compound & symmetry & theory & result \\
\hline
BaSr$_{2}$Co$_{2}$Si$_{4}$O$_{14}$ & C2 & ML-HSE06 hybrid DFT & optical dielectric constant 3.16 \\
Ca$_{3}$Hf$_{4}$Mo$_{2}$O$_{17}$ & P$\bar{3}$m1 & ML-r2SCAN meta-GGA & ε$_{elec}$ from r2SCAN 4.32 \\
CaZn$_{3}$O$_{4}$ & Cm & ML-r2SCANh & optical dielectric constant 3.68 \\
BiCr(PO$_{4}$)$_{2}$ & P$\bar{3}$m1 & ML-r2SCANh & optical dielectric constant 3.60 \\